Estimated by a model fitted to DFT

At the ML-predicted r2SCAN+rVV10 level, a film of NbGa₃(101) (I4/mmm) on ZnS(100) (F4̄3m) (remark: this method failed a lab check: work of separation) shows a W_sep of 1.2 J/m2.
According to ML-predicted r2SCAN+rVV10, a film of V(110) (Im3̄m) on CdS(110) (F4̄3m) (remark: this method failed a lab check: work of separation) has a W_sep of 2.7 J/m2.
According to ML-predicted r2SCAN+rVV10, a film of YPtSb(100) (F4̄3m) on SrTe(100) (Fm3̄m) has a W_sep of 1.2 J/m2.
According to ML-predicted r2SCAN+rVV10, P63/mmc Hf(10-10) on R-3c RhF3(01-12) (remark: this method failed a lab check: work of separation) has a W_sep of 4.6 J/m2.
At the ML-predicted r2SCAN+rVV10 level, Pnma NiGe(101) on I-42d CuInSe2(101) (remark: this method failed a lab check: work of separation) shows a W_sep of 1.3 J/m2.
According to ML-predicted r2SCAN+rVV10, a film of Ag(110) (Fm3̄m) on Ge₂ON₂(110) (Cmc2₁) (remark: this method failed a lab check: work of separation) has a W_sep of 1.4 J/m2.
At the ML-predicted r2SCAN+rVV10 level, a film of ZrRu(100) (Pm3̄m) on RuTe₂(100) (Pa3̄) (remark: this method failed a lab check: work of separation) shows a W_sep of 2.9 J/m2.
According to ML-predicted r2SCAN+rVV10, P-31m Ta2N(10-10) on P63/mmc Be(0001) has a W_sep of 3.4 J/m2.
According to ML-predicted r2SCAN+rVV10, a film of YPt₂(111) (Fd3̄m) on MoP(101̄0) (P6̄m2) has a W_sep of 3 J/m2.
At the ML-predicted r2SCAN+rVV10 level, the Cd(0001)/Al₂O₃(0001) (corundum structure) interface (remark: this method failed a lab check: a work of adhesion's change between two substrates) shows a W_sep of 0.6 J/m2.
According to ML-predicted r2SCAN+rVV10, Pm-3m PrHg(111) on Pm-3m ScRh3(110) has a W_sep of 3.5 J/m2.
At the ML-predicted r2SCAN+rVV10 level, P4/nmm Ta2Se(001) on Cmcm ZrSi2(001) shows a W_sep of 0.6 J/m2.